Surrogate-model predictions

With ML-DFT-HSE06, we obtain for a Na$_{Hf}$-Ta$_{Hf}$ pair in monoclinic hafnium oxide (No. 14) (remark: shallow levels aren't counted) a transition level below conduction band (+2/+1) of 5.26 eV.